compound, space group, system, functional, remark, result
Na2NpF6, P-3, "(10-10) surface, from the bulk band edges", ML-r2SCAN+U, -, ionization energy 5.91 eV
amorphous Al48Si37Sc12Mg3 oxynitride with 13% N, -, -, ML-r²SCAN, a learned potential made the glass, estimated gap with tail states 3.54 eV
GeS, P212121, -, ML-r²SCAN, -, static permittivity 17.2
scandium monoantimonide, #187, (10-11) surface plane, ML-r²SCAN, -, surface energy 0.85 J/m2
glassy La0.7Al0.19Si0.11Ox, -, -, ML-HSE06, a learned potential made the glass, estimated gap with tail states 5.11 eV
MnO(SeO3), #62, -, ML-r2SCAN+D4, -, shear modulus 29.0 GPa
interface of PbZrO3 with CaZrO3 on PbSn0.5Ti0.5O3(001), -, -, an ML model of a dielectric-dependent hybrid + SOC, this method failed a lab check, electron barrier from the first layer into the second 1.52 eV
interface of In0.4375Ga0.5625As0.4375Sb0.5625 with AlSb on GaSb(110), -, -, ML-HSE06 + SOC, this method failed a lab check, electron barrier from the first layer into the second 0.97 eV
NaAgBr2, #12, (001) surface plane, ML-r2SCAN+rVV10, -, ionization energy 6.34 eV
single-layer ZrNCl/HfN (100), -, -, ML-r2SCAN+rVV10 with HSE06 band edges, this method failed a lab check, electron barrier -0.25 eV
Y4V2CuPt3W7, #156, (10-11) surface plane, ML-r²SCAN, -, surface energy 2.32 J/m2
AgGa3P2Te2, #115, (001) surface plane, ML-r²SCAN, -, ionization energy 4.50 eV
Fm-3m Cu(111) on Pn-3m SiHf2N4(111), -, -, ML-r2SCAN+rVV10 with HSE06 band edges, this method failed a lab check, electron barrier 0.63 eV
Sc5Zn3CoSi4, #4, -, ML-r²SCAN, -, estimated band gap 0.00 eV
O12H14Br2N2PdS, #2, -, ML-r2SCAN+rVV10, -, hole mass 19.5 m_e
Co (0001) deposited on TiO2-ended SrTiO3 (001) (cubic perovskite structure), -, -, ML-r2SCAN+rVV10 with HSE06 band edges, -, electron barrier 0.35 eV